Estimated by a model fitted to DFT

Calculations on mobile interstitial Au in charge state -1 in wurtzite BeO with estimated r2SCAN yield a kinetic barrier to long-range diffusion of 0.9 eV. With estimated r2SCAN, we obtain for Cr interstitial carrying total charge +1 in CdTe (zinc-blende) a kinetic barrier to long-range diffusion of 0.49 eV. Calculations on Ba_Al bound to a nearest-neighbour Al vacancy in charge state -4 in wurtzite AlN with ML-r2SCAN yield a migration barrier of 3.04 eV. With ML-predicted r2SCAN, we obtain for Zn in interstitial configuration, q = 0 in Al2O3 (R-3c) (corundum) a migration barrier of 1.45 eV. Calculations on mobile interstitial Pd in charge state +2 in orthorhombic YF3 with ML-HSE06 yield an energy barrier for diffusion (excluding formation) of 1.81 eV. Calculations on O_Si with a neighbouring V_Si in NiSi2 (Fm-3m) (fluorite-type) with ML-r2SCAN yield a kinetic barrier to long-range diffusion of 1.79 eV. With ML-estimated HSE06, we obtain for Mo interstitial in charge state +1 in diamond a rate-limiting migration barrier of 3.09 eV. With estimated HSE06, we obtain for the +1 state of Ta_int in ZrO2 (monoclinic) a migration barrier of 2.69 eV. With ML-predicted r2SCAN, we obtain for substitutional Cl on the P sublattice diffusing with a P vacancy in charge state +1 in zinc-blende InP a diffusion barrier of 2.21 eV. With estimated r2SCAN, we obtain for the +4 state of Zr on interstitial sites in GaP (zinc-blende) a hopping barrier for long-range diffusion of 2.22 eV. With surrogate r2SCAN, we obtain for Ge_i(+2) in hafnon, HfSiO4 a diffusion barrier of 0.66 eV. With surrogate r2SCAN, we obtain for the +2 state of Cr on interstitial sites in cubic BN a hopping barrier for long-range diffusion of 2.57 eV.